Approximate values from a learned model for possibly hypothetical materials (not first-principles results).

| crystal | symmetry | case | theory | ionization energy [eV] |
|---|---|---|---|---|
| Li5ReN4(010) surface | #59 | - | ML-r2SCAN+rVV10 | 4.50 |
| Rb2ZnCl4(001) surface | #11 | - | ML-r²SCAN | 6.48 |
| Fr3SbO4(010) surface | #36 | - | ML-r2SCAN+rVV10 | 3.59 |
| TlBi(SO4)2 | R-3 | (10-11) surface | ML-r²SCAN | 7.20 |